Al3Cu2AgRh6 (P4/mmm), (102) surface
functional: ML-DFT-r2SCAN
work function: 4.69 eV

Ta₄NiP (P4/mcc), (112) face
functional: ML-r2SCAN+rVV10
work function: 4.04 eV

Nb2MnO (Fm-3m), (100) surface
functional: ML-DFT-r2SCAN
work function: 3.55 eV

NiIrSe₄ (P2/m), (100) face
functional: ML-DFT-r2SCAN
work function: 5.56 eV

Yb₇Zr₇Zn₇Ir₃Os (Cmmm), (131) face
functional: ML-DFT-r2SCAN
work function: 3.39 eV

MoGe₃ (Pnma), (011) face
functional: ML-DFT-r2SCAN
work function: 4.55 eV

Y₃Mg₄Si₄W₂ (P4₂/mnm), (110) face
functional: ML-DFT-r2SCAN
work function: 3.34 eV

Nb₂₁Si₇B₂ (Fddd), (101) face
functional: ML-DFT-r2SCAN
work function: 3.90 eV